Values estimated by a neural network:

When Ca4Ta2O9 (space group Cc) is calculated with ML-r²SCAN, the modulus of elasticity in shear is 68 GPa.
When CaGa4O7(20-1) [C2/c] with a CuTe(001) [Pmmn] overlayer is calculated with ML-r2SCAN+rVV10 (remark: this method failed a lab check), the work per unit area to separate the interface into two free surfaces is 0.36 J m-2.
We ran ML-r2SCAN+rVV10 on LiCeCuS3 (space group P21/m) (temperature: 300) and found that its directionally averaged lattice thermal conductivity κl at room temperature for a monoisotopic composition (Peierls–Boltzmann equation, r2SCAN) is 2.56 W/mK.
When Co1 Cr6 Rh1 (space group P4/mmm, no. 123) is calculated with ML-r²SCAN, the plasma frequency ωp is 2.67 eV.
When Gd migration by the vacancy mechanism in Gd2GeO4 (space group Fd-3m) (charge: 2, path: the easiest) is calculated with ML-HSE06 on a learned potential's paths, the migration energy is 1.92 eV.
When SrPdPtIn5 (space group P2/m) is calculated with ML-r²SCAN, the incompressibility is 69 GPa.
When ZnO/In0.0625Al0.1875Ga0.75N, (10−10) orientation, at the in-plane lattice constant of In0.125Ga0.875N is calculated with ML-HSE06+SOC (remark: this method failed a lab check), the ΔEc (In0.0625Al0.1875Ga0.75N relative to ZnO) is 0.34 eV.
We ran ML-RPBE on a (021) slab of As2 Ni3 Zr1 (space group C2/m, no. 12) and found that its Ead of H using RPBE is -0.57 eV.
When Zn-doped Ir at 600 K is calculated with ML-r²SCAN, the Gibbs free energy of grain boundary segregation is -0.31 eV.
We ran ML-HSE06, on the structure from r2SCAN on In3 O6 Sc1 (space group Ia-3, no. 206) and found that its high-frequency dielectric constant is 4.01.
We ran ML-r2SCAN+rVV10 with HSE06 band edges on a RuB2(110) [Pmmn]/Sb2Se3(101) [Pnma] stack, lattice match 2 (remark: this method failed a lab check) and found that its φBn is 0.59 eV.
We ran ML-r²SCAN on a (113) slab of Co2 La2 O8 Pu1 Sr1 (space group P4/nbm, no. 125) and found that its ionization energy is 3.96 eV.